Surrogate-model predictions

formula	method	remark	work of separation [J/m²]
ScB2(10-11) on SiC(110) [F-43m]	estimated r²SCAN+rVV10	this method failed a lab check: work of separation	3.49
P21/c Pt5Se4(001) on Pnma LaScO3(100)	estimated r²SCAN+rVV10	this method failed a lab check: work of separation	0.85
Pm-3m SrTl(100) on Fd-3m LaPt2(110)	estimated r²SCAN+rVV10	-	2.22
rhombohedral CuAlO2(01-12) on SnF4(001)	estimated r²SCAN+rVV10	-	0.62
Fm-3m Ir(111) on P63mc CdS(10-10)	estimated r²SCAN+rVV10	this method failed a lab check: work of separation	1.68
Mo3Te4(01-12) on SiO2(100) [P4_12_12]	estimated r²SCAN+rVV10	this method failed a lab check: work of separation	1.31
RuAl(110) on SrF2(110)	estimated r²SCAN+rVV10	this method failed a lab check: work of separation	0.61
Ni2Si(100) on YF3(101)	estimated r²SCAN+rVV10	this method failed a lab check: work of separation	0.61
Al(110) on PtTe2(0001)	estimated r²SCAN+rVV10	-	0.76
Pm-3m TbMg(110) on P21/c LaTaO4(100)	estimated r²SCAN+rVV10	this method failed a lab check: work of separation	1.42
IrAs3(100) on orthorhombic SrZrO3(001)	estimated r²SCAN+rVV10	-	0.82
P-3m1 PtSe2(0001) on I-42m Cu2CdGeTe4(001)	estimated r²SCAN+rVV10	this method failed a lab check: work of separation	0.38
SrHg(100) on NbC(100)	estimated r²SCAN+rVV10	-	1.52
P63/mmc Ti(10-11) on Pmc21 AlInN2(110) [wurtzite (10-10)]	estimated r²SCAN+rVV10	this method failed a lab check: work of separation	3.43
Al(110) on TiGa3(112)	estimated r²SCAN+rVV10	-	1.92
Pd(111)–CaMoO4(001) interface	estimated r²SCAN+rVV10	this method failed a lab check: a work of adhesion's change between two substrates	0.76
Be(10-11) on cubic C(111)	estimated r²SCAN+rVV10	this method failed a lab check: work of separation	4.98
Ni3S2(10-11) on MoP(10-11)	estimated r²SCAN+rVV10	-	2.29
PtGe(011) on TaO2(110)	estimated r²SCAN+rVV10	-	1.14
trigonal SiO2(10-10) on CaTiO3(001)	estimated r²SCAN+rVV10	-	2.97
Pr(0001) on TaSb2(10-1)	estimated r²SCAN+rVV10	-	2.08
LuRh2(100) on PrAlO3(11-20)	estimated r²SCAN+rVV10	this method failed a lab check: work of separation	2.03
Pm-3m RuAl(100) on Fm-3m LaMg3(110)	estimated r²SCAN+rVV10	-	4.13
ScPt3(111) on SrMg2Sb2(0001)	estimated r²SCAN+rVV10	this method failed a lab check: work of separation	1.84
Li(110)–LaGaO3(010) interface	estimated r²SCAN+rVV10	this method failed a lab check: a work of adhesion's change between two substrates	3.24
tetragonal YSi2(001) on SrNbO3(100)	estimated r²SCAN+rVV10	-	1.83
TaIrTe4(001) on LaCu2(10-10)	estimated r²SCAN+rVV10	-	1.33
Tl(0001) on SrO(001) (rock salt structure)	estimated r²SCAN+rVV10	this method failed a lab check: a work of adhesion's change between two substrates	0.56
WC(10-10) on CoCr2O4(100)	estimated r²SCAN+rVV10	this method failed a lab check: work of separation	1.98
Ca(111) on InTaO4(010) (wolframite structure)	estimated r²SCAN+rVV10	this method failed a lab check: a work of adhesion's change between two substrates	2.64
RbSmO2(10-11) on CdSiAs2(110)	estimated r²SCAN+rVV10	-	0.82
PdHg(110) on NbPd3(112)	estimated r²SCAN+rVV10	-	2.91